Br₃CuNa (space group Pnma, #62) by ML-r2SCAN -> hole mass (along c) 4.2 m_e
AgH3F4 (space group R-3c) by ML-r2SCAN -> hole mass (along c) 8.6 m_e
Ba4Sb2GeSe11 (space group Cmc21) by ML-r²SCAN+rVV10 -> hole mass (along c) 1.46 m_e
CdN₂Sr₂ (space group I4/mmm, #139) by ML-r2SCAN -> hole mass (along c) 2.21 m_e
Br₂Cs₂I₄Zr (space group I4/mmm, #139) by ML-r²SCAN+rVV10 -> hole mass (along c) 1.02 m_e
Mo₃O₁₂Rb₂Te (space group P31c, #159) by ML-r2SCAN -> hole mass (along c) 10.1 m_e
P₂S₆Zn₂ (space group R3̄, #148) by ML-r²SCAN+rVV10 -> hole mass (along c) 2.63 m_e
AuFrHgS₂ (space group Cmme, #67) by ML-r²SCAN+rVV10 -> hole mass (along c) 1.31 m_e